Estimates for ideal, clean interfaces

HfSe2 (0001) [P-3m1] covered by Ho2O2Se (01-11) [P-3m1]
functional: estimated r2SCAN+rVV10
separation work: 0.33 J/m²

CsPbF3 (100) [Pm-3m] covered by Ag3PS4 (100) [Pmn21]
functional: estimated r2SCAN+rVV10
separation work: 0.5 J/m²

TaIrTe4 (001) [Pmn21] covered by FePt (100) [P4/mmm]
functional: estimated r2SCAN+rVV10
separation work: 1.58 J/m²

Sb (0001) [R-3m] covered by TaC (100) [Fm-3m]
functional: estimated r2SCAN+rVV10
separation work: 0.75 J/m²

Fd-3m LaRh2(110) on Pm-3m Cu3Au(110)
functional: estimated r2SCAN+rVV10
separation work: 3.66 J/m²

Pt (111) [Fm-3m] covered by TiIr3 (110) [Pm-3m]
functional: estimated r2SCAN+rVV10
separation work: 4.68 J/m²

K(110) on C(111) (diamond structure)
functional: estimated r2SCAN+rVV10
remark: this method failed its lab check
ideal work of separation (W_sep): 0.77 J/m²

Al2O3 (0001) [R-3c] covered by NbRu (110) [P4/mmm]
functional: estimated r2SCAN+rVV10
remark: this method failed a lab check: work of separation
separation work: 2.48 J/m²

NiSb (0001) [P63/mmc] covered by LaTe (100) [Fm-3m]
functional: estimated r2SCAN+rVV10
separation work: 2.11 J/m²

Sr2NBr (0001) [R-3m] covered by La2O2S (0001) [P-3m1]
functional: estimated r2SCAN+rVV10
separation work: 0.26 J/m²

V2AlC (0001) [P63/mmc] covered by HfTe2 (0001) [P-3m1]
functional: estimated r2SCAN+rVV10
separation work: 1.72 J/m²

Pm-3m Sc3InN(100) on P6/mmm YB2(10-11)
functional: estimated r2SCAN+rVV10
separation work: 2.45 J/m²

Rb2O (110) [Fm-3m] covered by WSi2 (001) [I4/mmm]
functional: estimated r2SCAN+rVV10
remark: this method failed a lab check: work of separation
separation work: 1.75 J/m²

RuAl2 (001) [Fddd] covered by Na2PtO2 (001) [Immm]
functional: estimated r2SCAN+rVV10
separation work: 0.97 J/m²

SrMoO3 (110)/RuAl (110) interface
functional: estimated r2SCAN+rVV10
remark: this method has passed no lab check, and failed one on pairs that react
ideal work of separation (W_sep): 2.09 J/m²

Li2Te (110) [Fm-3m] covered by LaMg2 (100) [Fd-3m]
functional: estimated r2SCAN+rVV10
remark: this method failed a lab check: work of separation
separation work: 0.71 J/m²

La-terminated La2SiO5 (010)/Ce (001) interface
functional: estimated r2SCAN+rVV10
remark: this method failed a lab check: a work of adhesion's change between two substrates
ideal work of separation (W_sep): 1.45 J/m²

SiO2 (101) [I-42d] covered by Pd3Sn (111) [Pm-3m]
functional: estimated r2SCAN+rVV10
remark: this method failed a lab check: work of separation
separation work: 1.82 J/m²

LiGaO2 (100)/Au (001) interface
functional: estimated r2SCAN+rVV10
remark: this method failed a lab check: a work of adhesion's change between two substrates
ideal work of separation (W_sep): 1.37 J/m²

Sn (100) [I41/amd] covered by MoP (10-11) [P-6m2]
functional: estimated r2SCAN+rVV10
separation work: 2.22 J/m²

Ag2ZnSiS4 (010) [Pc] covered by FeRh (110) [Pm-3m]
functional: estimated r2SCAN+rVV10
remark: this method failed a lab check: work of separation
separation work: 1.36 J/m²

YH2 (110) [Fm-3m] covered by TiB (001) [Pnma]
functional: estimated r2SCAN+rVV10
separation work: 2.07 J/m²

ZnAl2S4 (110) [Fd-3m] covered by LaPd3 (110) [Pm-3m]
functional: estimated r2SCAN+rVV10
remark: this method failed a lab check: work of separation
separation work: 1.6 J/m²

BaWO4 (001)/Li (110) interface
functional: estimated r2SCAN+rVV10
remark: this method failed a lab check: a work of adhesion's change between two substrates
ideal work of separation (W_sep): 0.88 J/m²